Properties predicted by machine learning (not first-principles results).

When Ba12TiGe3S20 (space group Pm) is calculated with ML-r2SCAN+rVV10, the modulus of elasticity in shear is 22.6 GPa.
We ran ML-HSE06 + spin-orbit coupling on AlP0.0625Sb0.9375/In0.6875Ga0.3125As0.6875Sb0.3125 (substrate: InP(001)) (remark: this method failed a lab check) and found that its valence-band offset (AlP0.0625Sb0.9375 minus In0.6875Ga0.3125As0.6875Sb0.3125) is -0.08 eV.
When Zn11Mo4N11 (space group P321) is calculated with ML-DFT-PBEsol, the predicted electronic band gap is 0.00 eV.
When the (201) surface of TiO2 (space group P42/mnm) is calculated with ML-DFT-r2SCAN, the VBM depth below vacuum is 7.41 eV.
When Zr3Sc4GaIrAu (space group P4/mmm) is calculated with ML-DFT-r2SCAN, the formation energy per atom is -0.57 eV/atom.
We ran ML-DFT-r2SCAN on a film of Cu on a-SiO2 (remark: a learned potential made the glass) and found that its unrelaxed work of adhesion is 0.46 J m⁻².
When Ba2Cl3 (space group P21/c) is calculated with ML-DFT-r2SCAN, the modulus of elasticity in shear is 11.0 GPa.
We ran ML-DFT-r2SCAN on Hf2Sc4Ru3Rh3 (space group Amm2) and found that its modulus of elasticity in shear is 78 GPa.
When the (10-11) surface of Ag3Sn (space group P-6m2) is calculated with an ML model of the study of adsorption in HSE06+D4 (starting from r2SCAN+rVV10's structures), the energy change on oxygen adsorption using the HSE06 hybrid functional with Grimme's D4 dispersion is 1.48 eV.
We ran ML-DFT-r2SCAN on ThV4O12 (space group Pbcn) and found that its εs is 11.0.
We ran ML-DFT-r2SCAN on Mn2Ga3 (space group P-3m1) and found that its modulus of elasticity in shear is 48.5 GPa.
When Pd3GeO8 (space group R-3m) is calculated with ML-DFT-r2SCAN, the me* is 1.15 m0.
We ran ML-DFT-r2SCAN on SmNiSi (space group I41md) and found that its ħω_p is 3.48 eV.
When Ti48Si10P42 glass (at.%) is calculated with ML-DFT-r2SCAN (remark: a learned potential made the glass), the mass density (ρ) is 4.29 g/cc.
We ran ML-r2SCAN+rVV10 on SrSb3S3Br5 (space group P1) and found that its me* is 0.64 m0.
We ran ML-r2SCAN with HSE06 band edges on PdTe deposited on Si(111), with Mg segregation (remark: this method failed a lab check) and found that its n-SBH is 0.60 eV.
We ran ML-DFT-r2SCAN on Ge31As36Te26Se7 glass (at.%) (remark: a learned potential made the glass) and found that its static relative permittivity is 20.9.
When amorphous Ti44Y28Si28 oxynitride with 29% N is calculated with ML-DFT-r2SCAN (remark: a learned potential made the glass), the formation energy is -2.63 eV/atom.
When SrZr0.25Ge0.75O3/Sr0.5Pb0.5TiO3 (substrate: Sr0.5Pb0.5Zr0.75Sn0.25O3(001)) is calculated with an ML model of a dielectric-dependent hybrid + spin-orbit coupling (remark: this method failed a lab check), the valence-band offset (SrZr0.25Ge0.75O3 minus Sr0.5Pb0.5TiO3) is -0.70 eV.
We ran ML-DFT-r2SCAN on the (131) surface of Sm2O2(CO3) (space group Cmcm) and found that its surface energy σ is 0.83 J m⁻².
We ran ML-DFT-r2SCAN on SiO2–Sc2O3 glass (87 mol% SiO2, 13 mol% Sc2O3) (remark: a learned potential made the glass) and found that its formation energy is -3.06 eV/atom.
When Y18MnMo5O36 (space group P-1) is calculated with ML-r2SCAN+U, the hole eff. mass is 13.5 m0.
When dilute-limit Ba incorporation in Ga (space group I4/mmm) is calculated with ML-DFT-r2SCAN, the solution energy relative to the elemental solute is 1.02 eV.
We ran ML-DFT-HSE06 on the (120) surface of Sr5Mg3ZnSe5S4 (space group P1) (from the bulk band edges) and found that its VBM depth below vacuum is 5.33 eV.